Crystal & Symmetry & Case & Method & Result \\
\hline
K2BaO2 & #166 & Ba vacancy migration, ion charge: 3, path: the easiest & ML-HSE06 on a learned potential's paths & migration barrier 1.21 eV \\
tetragonal AgGaSe2 (110)/SnSe (100) (Pnma) interface & - & - & ML-r2SCAN+rVV10 with HSE06 band edges & hole barrier from AgGaSe2 into SnSe -0.68 eV \\